Estimated by a model fitted to DFT

Task: estimate the ML-predicted HSE06 result for Ti substituting for Ga beside Ti at a Ga site in β-Ga2O3 (space group C2/m).
Answer: complex binding energy for total charge 0 0 eV

Q: What does ML-estimated HSE06 give for S on Si's site next to Se on Si's site in 3C-SiC (remark: shallow levels aren't counted)?
A: The transition level for +2/+1 relative to the VBM is 1.84 eV.

Q: What does estimated HSE06 give for Mo at a Ti site beside C replacing a Ti atom in tetragonal SrTiO3 (space group I4/mcm) (remark: shallow levels aren't counted)?
A: The E(+3/+2) − E_VBM is 0.4 eV.

Task: estimate the estimated HSE06 result for the Y_Hf substitutional defect and the Se-on-O substitution side by side in monoclinic HfO2.
Answer: binding energy associated with Se_O(+8) + Y_Hf(-1) → Se_O–Y_Hf(+7) 1.91 eV

Q: What does ML-estimated HSE06 give for migration of interstitial antimony in ZrO2 (space group P21/c) (monoclinic, charge +3)?
A: The long-range migration barrier is 2.32 eV.

Task: estimate the ML-predicted HSE06 result for the nearest-neighbour pair of the Sb monovacancy and an extra Li atom between lattice sites in cubic GaSb.
Answer: binding energy of the +2 complex 0.38 eV

Task: estimate the surrogate HSE06 result for a nearest-neighbor pair of interstitial Co and Ga on the Hf site in HfZrO4 (space group Pc) (an ordered alloy) (remark: shallow levels aren't counted).
Answer: ε(-1/-2) above the valence band maximum 4.92 eV

Q: What does estimated HSE06 give for the Cr interstitial adjacent to an interstitial C atom in cubic diamond (C)?
A: The energy released by the reaction C_i(0) + Cr_i(0) → C_i–Cr_i(0) is 5.87 eV.

Task: estimate the surrogate HSE06 result for Se atom at an interstitial site in the +2 charge state in α-Al2O3.
Answer: rate-limiting migration barrier 2.49 eV

Q: What does estimated r2SCAN give for Zr migration by the interstitial mechanism in GaN (space group P63mc) (wurtzite, charge +4)?
A: The diffusion barrier is 1.69 eV.

Task: estimate the estimated HSE06 result for Zn substituting for Ge next to a V_Ge vacancy in germanium (remark: shallow levels aren't counted).
Answer: transition level for -2/-3 relative to the VBM 0.64 eV

Q: What does ML-predicted HSE06 give for a single Y atom replacing Si paired with O substituting for Si at nearest-neighbour distance in α-quartz SiO2?
A: The binding energy with the Fermi level at the valence band's top is 1.06 eV.

Task: estimate the surrogate HSE06 result for Ba on Si's site next to interstitial Fe in beta-Si3N4 (space group P63/m).
Answer: fixed-charge binding energy for Ba_Si(-2) + Fe_i(0) → Ba_Si–Fe_i(-2) 0.64 eV

Q: What does estimated HSE06 give for the nearest-neighbour pair of the N-on-Si substitution and the Be interstitial in diamond cubic Si (space group Fd-3m)?
A: The binding energy, neutral complex from neutral partners is 1.74 eV.

Task: estimate the ML-predicted HSE06 result for the nearest-neighbour pair of one N atom in place of a host O atom and interstitial Mn in crystalline InGaZnO4, with Ga and Zn ordered in rows.
Answer: complex binding energy, N_O(+4) + Mn_i(+3) → N_O–Mn_i(+7) -2.34 eV

Q: What does ML-HSE06 give for Re occupying one Al site directly beside one Fe atom in place of a host Al atom in wurtzite AlN?
A: The binding energy of the complex formed via Fe_Al(0) + Re_Al(+2) → Fe_Al–Re_Al(+2) is 0.03 eV.

Q: What does estimated HSE06 give for the B_Zr-V_Zr pair in zircon (ZrSiO4)?
A: The energy gain upon B_Zr(-1) + v_Zr(0) → B_Zr–v_Zr(-1) is 1.15 eV.

Q: What does ML-estimated r2SCAN give for vacancy-assisted Cr on C sites (with V_C) in rock-salt TiC?
A: The energy barrier for diffusion (excluding formation) is 4.6 eV.

Task: estimate the estimated HSE06 result for the first-neighbour pair formed by Na on the B sublattice and Ga occupying one N site in bulk hexagonal BN.
Answer: binding energy, neutral complex from neutral partners 5.35 eV

Q: What does surrogate HSE06 give for interstitial F atoms [-1] in TiO2 (space group I41/amd) (anatase)?
A: The migration enthalpy is 0.49 eV.

Q: What does surrogate hybrid DFT (HSE06) give for a vanadium interstitial defect next to a chlorine-for-nitrogen substitution in Si₂N₂O (disilicon dinitride oxide) (space group Cmc2₁) (remark: shallow levels aren't counted)?
A: The (+1/+2) charge transition level above the VBM is 2.47 eV.

Q: What does ML-estimated HSE06 give for Se on O's site next to interstitial H in bixbyite Sc2O3?
A: The binding energy of the +1 complex is 0.34 eV.

Task: estimate the ML-predicted HSE06 result for the C_Si-N_i pair in hafnon, HfSiO4.
Answer: binding energy with pair and constituents neutral 1.49 eV

Q: What does ML-estimated HSE06 give for a complex of interstitial H and Cu at an interstitial site at nearest-neighbour separation in rhombohedral LaAlO3 (remark: shallow levels aren't counted)?
A: The thermodynamic +3/+2 level above the valence band is 2.01 eV.

Task: estimate the surrogate HSE06 result for Sr on La's site next to Ta on La's site in hexagonal La2O3 (remark: shallow levels aren't counted).
Answer: E(0/-1) − E_VBM 4.55 eV

Q: What does estimated HSE06 give for Na on Ge's site next to Te on O's site in rutile GeO2 (remark: shallow levels aren't counted)?
A: The ε(-1/-3) above the valence band maximum is 2.79 eV.